At the ML-r2SCAN meta-GGA level, GeN₂Br₂ in C2/m, monoclinic shows a hole Frohlich coupling of 6.2.
At the ML-r2SCAN meta-GGA level, Pt4Ni5Al10 in R-3m shows a size of the spin polarisation at Fermi level of 3.2 %.
At the ML-r2SCAN+U shifted to the HSE06 gap level, ZnNiSi₂O₆ in Pbca, orthorhombic shows a Abbe number of 59.9.
According to ML-r2SCAN meta-GGA, La₂ThS₅ in Pnma, orthorhombic (at T = 300 K) has a four phonon percent of heat carrying phonons scattering of 3.77.
At the ML-r2SCAN+rVV10 level, amorphous Sb38Ge24Te38 (remark: a learned potential made the glass) shows a mean coordination of 3.0.
At the ML-r2SCAN meta-GGA level, YSiIrO5 in P31 shows a zero point energy of 80 meV/atom.
According to ML-r2SCAN+SOC, C₆F₁₀CdCl₄B₂ in P2₁/c, monoclinic has a conduction spin splitting of 0.0 meV.
At the ML-HSE06 hybrid DFT level, Sc₁₂H₂₈N₂O₄Pd in P1̄, triclinic shows an estimated least direct gap of 2.31 eV.
According to ML-r2SCAN meta-GGA, Li₃Ni₂CoO₆ in C2/m, monoclinic (at T = 300 K) has an isochoric heat capacity of 3.55 MJ/(m³ K).
According to ML-r2SCAN, of the electrons alone, at long wavelengths, RhPt2S4 in P2/m has a birefringence of 0.608.
At the ML-r2SCAN+rVV10 level, MgHg₃S₄ in I4̄2m, tetragonal shows a vibrational free energy (1000 K) of -458 meV/atom.
At the ML-r2SCAN meta-GGA level, SrCaSn₂O₆ in C2/c, monoclinic shows an estimated gap slope with log volume of -2.26 eV.